Estimated by a model fitted to DFT

orthorhombic Ir3Si4(100)/cubic LaRh2(100) interface; ML-r²SCAN+rVV10; work of separation: 3.8 J/m²
cubic TbZn(111)/hexagonal Ti5Si3(0001) interface; ML-r²SCAN+rVV10; work of separation: 3 J/m²
Ru(0001) on a rock salt-type VN(001) substrate; ML-r²SCAN+rVV10 (remark: this method has passed no lab check, and failed one on pairs that react); work of separation: 2.9 J/m²
tetragonal MgGeP2(001)/rhombohedral NaTmS2(10-14) interface; ML-r²SCAN+rVV10; work of separation: 0.9 J/m²
cubic HfRu(110)/trigonal CaIr2P2(10-10) interface; ML-r²SCAN+rVV10 (remark: this method failed a lab check: work of separation); work of separation: 2.7 J/m²
Fddd Ag2SO4(111) on I4/mmm Ba2ZrS4(001); ML-r²SCAN+rVV10; work of separation: 1.1 J/m²
cubic YPt3(111)/cubic MgPd(111) interface; ML-r²SCAN+rVV10; work of separation: 2.8 J/m²
monoclinic TaTe2(20-1)/tetragonal CoPt(101) interface; ML-r²SCAN+rVV10; work of separation: 1.3 J/m²
cubic Nb3Sn(110)/tetragonal TiAl3(001) interface; ML-r²SCAN+rVV10; work of separation: 4 J/m²
Pm-3m SmRh(110) on P4/mmm MnAl(001); ML-r²SCAN+rVV10; work of separation: 3 J/m²
orthorhombic PtGe(101)/orthorhombic BaCu2Se2(100) interface; ML-r²SCAN+rVV10 (remark: this method failed a lab check: work of separation); work of separation: 1.6 J/m²
Cmcm FeAl6(001) on P-3m1 MgO2H2(0001); ML-r²SCAN+rVV10 (remark: this method failed a lab check: work of separation); work of separation: 0.6 J/m²
Cmcm FeAl6(001) on Pmn21 Ag3PS4(010); ML-r²SCAN+rVV10 (remark: this method failed a lab check: work of separation); work of separation: 1.7 J/m²
cubic LiTl(110)/monoclinic Ti8Se3(001) interface; ML-r²SCAN+rVV10; work of separation: 1.7 J/m²
hexagonal TaB2(10-12)/cubic LaZn(110) interface; ML-r²SCAN+rVV10; work of separation: 3.2 J/m²
cubic Ta(100)/orthorhombic Ag3PS4(100) interface; ML-r²SCAN+rVV10 (remark: this method failed a lab check: work of separation); work of separation: 3.4 J/m²
trigonal Ti6O(0001)/hexagonal LaSeF(0001) interface; ML-r²SCAN+rVV10 (remark: this method failed a lab check: work of separation); work of separation: 1.5 J/m²
Cu3Au(111) on a Si-terminated FeSi-type CoSi(111) substrate; ML-r²SCAN+rVV10 (remark: this method has passed no lab check, and failed one on pairs that react); work of separation: 3 J/m²
cubic YPd3(111)/hexagonal Pd2Si(11-21) interface; ML-r²SCAN+rVV10; work of separation: 3.2 J/m²
tetragonal Ti4O5(100)/orthorhombic FeAl3Si2(001) interface; ML-r²SCAN+rVV10; work of separation: 2.3 J/m²
Pnma Ni2Ge(001) on Pm-3m VTc(110); ML-r²SCAN+rVV10; work of separation: 4.6 J/m²
hexagonal AlB2(0001)/trigonal ZrTe2(0001) interface; ML-r²SCAN+rVV10; work of separation: 0.4 J/m²
Pbcm PbO(100) on Cmc21 Si2N2O(100); ML-r²SCAN+rVV10; work of separation: 0.7 J/m²
cubic TiC(100)/cubic CsHgF3(100) interface; ML-r²SCAN+rVV10 (remark: this method failed a lab check: work of separation); work of separation: 1.3 J/m²